Estimates, from a fitted model

Columns: ML-estimated band gap [electron volts]; ML-estimated bulk modulus [GPa]; ML-estimated heat of formation [eV per atom]; ML-estimated shear modulus [GPa]; ML-estimated thermal conductivity k [W/(m K)]
Sc2CaSe4 | 1.84 65 -2.0 30.7 2.17
Na2ZnGeSe4 | 2.38 28.6 -0.9 13.1 0.92
monoclinic Y0.01Eu3.99TiSe4O4 (C2/m) | 0.82 87 -2.7 35.1 1.60
K1.88Na0.12Ni2S3O12 | 4.30 47.7 -1.7 30.3 2.87
La2.85Gd0.15LuSe6 | 1.31 69 -2.2 30.6 0.88
Al0.5Sc0.5N | 3.69 177 -1.8 109 14.5
Au2Cs3Cl9 | 2.22 11.1 -1.3 5.5 0.62
trigonal ZrSe1.9S0.1 (P-3m1) | 1.11 36.3 -1.5 23.8 4.61
GdAs0.2N0.8 | 0.85 129 -1.6 80 4.28
Rb3KMo2Se8 | 1.81 14.3 -0.9 6.7 0.85
ZnSe0.35S0.65 | 3.14 74 -1.0 31.7 8.0
Sr3Yb0.8Sm0.2RhO6 | 2.29 120 -2.8 58 1.88
PbCs2I2Cl4 | 2.16 11.6 -1.4 5.8 0.335
Pt0.8Ru0.2S2 | 0.65 63 -0.41 38.3 17.5
SrV2F12 | 3.83 22.5 -3.0 13.8 1.31
CEr2N2O2 | 4.71 133 -2.4 34.0 5.5
Zr0.81Se1.94O0.06 | 0.94 40.7 -1.4 21.7 2.62
Cs2Co2.75Mn0.25S4 | 1.19 29.1 -0.9 15.7 1.40
Ag4ZnO3 | 1.55 89 -0.51 16.0 1.97
CaMg0.06Ni0.94Pd3O8 | 1.38 93 -1.1 48.3 5.6
Sm3LaS3O3 | 2.88 98 -3.2 47.2 2.20
Cd0.47Sr0.53S | 2.85 58 -1.6 27.5 1.73
BaAgBiTe3 | 0.59 31.4 -0.77 17.8 0.448
GaMnCe3Te7 | 0.82 41.9 -1.3 20.8 0.81
P21/m KPbCl3 | 3.66 19.8 -1.6 8.8 0.54
C0.8N0.2 | 3.22 56 0.20 48.5 63
V2Ca3H4O10 | 3.49 59 -2.4 31.2 2.68
Na1.54Cs0.46CoS2 | 1.85 28.8 -1.0 13.6 1.46
Nd2Zn0.98Cd0.02S4 | 2.62 69 -2.0 31.4 1.53
LiY0.98Sn0.02Se2 | 2.68 42.7 -1.9 26.5 2.11